Output of a DFT surrogate (not simulated directly):

Within ML-r²SCAN, tetragonal InIrPd₂(111) surface [#123] is found to have a γ_surf of 1.41 J m-2.
cubic YPt₂Si(111) surface [#225] was studied in ML-BEEF-vdW, on RPBE's structures, where its BEEF-vdW hydrogen adsorption energy E_ads equals -0.31 eV.
Within ML-HSE06+SOC, AlₓGa₁₋ₓSb (x = 0.0625)/InₓAl₁₋ₓAs (x = 0.0625), pseudomorphic on Al₀.₈₁₂₅Ga₀.₁₈₇₅Sb(001) (remark: this method failed a lab check) is found to have a band offset VBM(Al₀.₀₆₂₅Ga₀.₉₃₇₅Sb) − VBM(In₀.₀₆₂₅Al₀.₉₃₇₅As) of 0.72 eV.
Within ML-r²SCAN, the (111) surface of Sc2FeH6 [Fm-3m] is found to have a work function Φ of 3.07 eV.
orthorhombic OsOCl₂ [#71] was studied in ML-r2SCAN+rVV10, where its electron effective mass m* equals 0.33 mₑ.
Within ML-r2SCAN+rVV10, non-crystalline Mg₀.₇₅Ge₀.₂₅O₁.₂₅ (remark: a learned potential made the glass) is found to have a modulus of elasticity in tension of 114 GPa.
Within ML-r2SCAN+rVV10, BaPdS₂ (110) on a LiF (100) substrate (remark: this method failed a lab check) is found to have an ideal work of separation of 0.29 J m-2.
Within ML-r2SCAN+rVV10, Cs7KSi4S12 [R-3m] is found to have a lattice contribution to the thermal conductivity at 300 K (directional average, single isotope per element, r2SCAN + BTE) of 0.37 W/m·K.